Estimates, from a fitted model

# ML-estimated thermal conductivity κ [W/(m K)]; ML-estimated polycrystalline bulk modulus [GPa]; ML-estimated heat of formation [eV per atom]; ML-estimated highest phonon frequency [cm-1]; ML-estimated melting point [kelvins]
Ta4SiAu4 is 11.0, 220, -0.23, 350, 1800
Mg2Y2SiGeO9 is 2.96, 140, -3.25, 938, 2000
LaTiNb0.4Ta0.6Bi2O9 is 0.99, 100, -2.64, 873, 1600
Hg2Sb2Se5 is 0.59, 28, -0.25, 226, 770
Nb1.6Ru0.4 is 54, 210, -0.19, 255, 2200
La2.63Ba0.37Te4 is 0.72, 53, -1.83, 158, 1900
Ca1.008Mg0.984Fe0.0045Y0.0005Mn0.003C2O6 is 5.7, 100, -2.39, 1475, 1300
Sc5Sm3Se12 is 1.27, 69, -1.99, 261, 1700
K6Ge11Se16S4 is 0.92, 17, -0.70, 362, 780
Zn0.43Mg0.57Se is 3.94, 55, -1.21, 311, 1500
Zn1.685Ga1.768In0.442S5 is 2.96, 55, -0.95, 402, 1400
Ga5Yb3O12 is 5.9, 180, -2.86, 772, 2100
BiBTe is 8.3, 34, 0.10, 782, 900
SnAl2BaS6 is 0.89, 34, -1.36, 486, 1300
LiY0.6Lu0.4F4 is 4.26, 80, -4.05, 486, 1100
InSmSr3S6 is 0.82, 55, -2.04, 339, 1600
Zn0.84Be0.04Mg0.12Se0.92S0.08 is 3.18, 65, -0.95, 412, 1600
Cd0.31Sr0.69F2 is 2.15, 74, -3.63, 386, 1500
BiMnLi is 4.00, 35, -0.31, 291, 980
Hg2Cd2Mg3Ho2Te10 is 0.54, 34, -0.86, 239, 1200
Na0.99Rb0.01I is 1.51, 16, -1.50, 120, 920
InGdS3 [No. 193] is 1.20, 73, -1.52, 338, 1400
Ba0.8Ca0.2F2 is 2.58, 61, -4.19, 337, 1500
Cu3VS3.72Se0.28 is 3.50, 49, -0.63, 456, 1300
Pr0.01Yb0.99TaO4 is 3.59, 170, -3.52, 830, 2400
Zr21B6Au2 [No. 225] is 10.8, 120, -0.45, 483, 1800
Co2SiAg2Sb2O8 is 1.23, 71, -1.50, 893, 1100
YbErO3 is 3.73, 160, -3.87, 629, 2600
Cr2FeKO8 is 2.83, 32, -1.79, 942, 1000
TlTaS2 is 7.1, 57, -0.98, 381, 1400
Pt3BaTb is 16.5, 110, -1.02, 188, 1900
Tl4Ge5Se12 is 0.62, 21, -0.37, 296, 750